ML estimates for real and hypothetical materials (not first-principles results):

Calculations on Zr5Si3 on AlN(0001) with ML-r²SCAN yield a specific interfacial energy of 2.13 J m-2.
Calculations on the PtSn4/ZnSe(110) interface with ML-r²SCAN yield a specific interfacial energy of 0.71 J m-2.
With ML-r²SCAN, we obtain for the WGe2/4H-SiC(000-1) interface a specific interfacial energy of 2.06 J m-2.
With ML-r²SCAN, we obtain for the MoP/ZnO(0001) interface a specific interfacial energy of 0.93 J m-2.
With ML-r²SCAN, we obtain for the TaRu/H-terminated diamond(110) interface a specific interfacial energy of 1.12 J m-2.
Calculations on the YGe/AlN(000-1) interface with ML-r²SCAN yield a specific interfacial energy of 1.82 J m-2.
Calculations on the NbB2/H-terminated diamond(111) interface with ML-r²SCAN yield a specific interfacial energy of 1.29 J m-2.
With ML-r²SCAN, we obtain for the Au3Cu/InGaAs2(001) interface a specific interfacial energy of 0.57 J m-2.